The (211) face of Li₃YMg₄ (space group Im3̄m, No. 229) was studied in ML-RPBE, where its Cl adsorption energy (RPBE) equals -2.56 eV.

TiSe on Ga2AsSb(110) was studied in ML-DFT-r2SCAN, where its interfacial energy γ equals 0.74 J m⁻².

Co with I in solid solution (400 K) was studied in ML-DFT-r2SCAN, where its Gibbs energy of GB segregation equals -1.30 eV.

Within ML-DFT-r2SCAN, NpTaZn₃O₇ (space group C2/c, No. 15) is found to have an estimated bandgap of 0.80 eV.

Within ML-r2SCAN with HSE06 band edges, N on the Sn site in SnSb₁₂PtSe₁₉S₃ (space group P6₃mc, No. 186) (remark: further charges may be stable) is found to have a (0/−1) thermodynamic transition level above the valence band edge of 0.28 eV.

Within ML-DFT-r2SCAN, the (0001) face of Li₈Zr₄AsN₇ (space group P3m1, No. 156) is found to have an ionization energy of 2.12 eV.

The (011̄2) face of Ba₅ZrTi₄O₁₅ (space group R3̄m, No. 166) was studied in ML-r2SCAN+rVV10, where its ionization energy equals 5.30 eV.

tetragonal Cu₂HgSiTe₄(110) covered by tetragonal IrO₂(110) was studied in ML-r2SCAN+rVV10 with HSE06 band edges (remark: this method failed a lab check), where its electron barrier height equals 0.39 eV.

a cubic Na₂S(110)/tetragonal CuGaS₂(101) junction was studied in ML-r2SCAN+rVV10 (remark: this method failed a lab check), where its work of separation W_sep equals 0.79 J m⁻².

TiIr3 on Si(001), with segregated La was studied in ML-DFT-r2SCAN, where its interfacial energy γ equals -0.45 J m⁻².

The (001) surface of Hf14Zr15ScN9 (space group P4/mmm) was studied in ML-DFT-r2SCAN, where its γ_surf equals 1.65 J m⁻².

Within ML-r2SCAN on a learned potential's paths, P vacancy diffusion in CaP₂ (space group Pna2₁, No. 33) (ion charge: 2, path: the easiest) is found to have a migration barrier of 0.64 eV.

La3Pd on amorphous HfSiO4 was studied in ML-DFT-r2SCAN (remark: a learned potential made the glass; this method failed a lab check), where its EWF equals 3.70 eV.

Zn₂Ga₅Ni₂Hg (space group Amm2, No. 38) was studied in ML-r2SCAN+rVV10, where its bulk modulus K equals 96 GPa.

Sb2P2S6 (space group C2/m) was studied in ML-DFT-HSE06, where its estimated bandgap equals 1.60 eV.

orthorhombic ScAlN₂(010) [wurtzite (10-10)]/cubic Cs₂PbCl₆(100) was studied in ML-r2SCAN+rVV10 with HSE06 band edges, where its E_v(ScAlN₂) - E_v(Cs₂PbCl₆) equals 1.46 eV.

A vacant N site in K₃ScN₃ (space group Cmcm, No. 63) was studied in ML-r2SCAN with HSE06 band edges (remark: further charges may be stable), where its (+1/0) thermodynamic transition level above the valence band edge equals 0.94 eV.

Within ML-r2SCAN+rVV10 with HSE06 band edges, monoclinic InNbO₄(110)/orthorhombic BaSiO₃(001) is found to have an E_v(InNbO₄) - E_v(BaSiO₃) of 0.06 eV.

amorphous Si63Al26Y11 oxide was studied in ML-DFT-r2SCAN (remark: a learned potential made the glass), where its ΔE_f equals -3.05 eV per atom.

Within ML-r2SCAN+rVV10, RbCd2InBr6 (space group C2/c) is found to have a formation energy of -1.12 eV per atom.

an AuPb₃ gate on Al₂O₃ was studied in ML-DFT-r2SCAN (remark: a learned potential made the glass), where its work per unit area to separate the interface without relaxation equals 0.26 J m⁻².

an Au₂Ga/ZnSe(110) Schottky contact was studied in ML-r2SCAN with HSE06 band edges (remark: this method failed a lab check), where its electron barrier height equals 1.06 eV.

Within ML-r2SCAN+rVV10, a cubic RbI(100)/cubic Ge(100) junction (remark: this method failed a lab check) is found to have a work of separation W_sep of 0.33 J m⁻².

LaPd2 (space group Fd-3m) was studied in ML-DFT-r2SCAN (remark: without LO-TO splitting), where its maximum zone-center phonon frequency (no LO-TO splitting) equals 185 1/cm.

Within ML-DFT-HSE06, Sr₄MgSn₃O₁₁ (space group R3̄, No. 148) is found to have an optical permittivity ε_opt of 3.55.

P3121 BeF2(10-10) on Fd-3m Ge(110) was studied in ML-r2SCAN+rVV10 with HSE06 band edges, where its E_v(BeF₂) - E_v(Ge) equals -7.03 eV.

Within ML-r2SCAN+rVV10 with HSE06 band edges, the PdTe₂/1L ZrSe₃ junction (remark: this method failed a lab check) is found to have an electron barrier height of 0.41 eV.

Within ML-DFT-r2SCAN, Hf₂Co₂Sn (space group Cmmm, No. 65) is found to have a bulk modulus K of 129 GPa.

Within ML-DFT-r2SCAN, amorphous La46Tc40Zn14 oxide (remark: a learned potential made the glass) is found to have a static dielectric constant of 17.2.

Within ML-DFT-r2SCAN, a-Al-Ta-Zr-O-N (cation ratio Al:Ta:Zr = 61:24:15, N/(N+O) = 0.16) (remark: a learned potential made the glass) is found to have a static dielectric constant of 14.2.

Within ML-DD-RSH-CAM, Sb on Se's site in Mg2P2Se6 (space group R-3) (remark: further charges may be stable) is found to have a (0/−1) thermodynamic transition level above the valence band edge of 1.80 eV.

Diffusion of interstitial Hf in Hf₃TcIn₂ (space group P4/mmm, No. 123) (path: the easiest) was studied in ML-r2SCAN on a learned potential's paths, where its migration barrier equals 0.56 eV.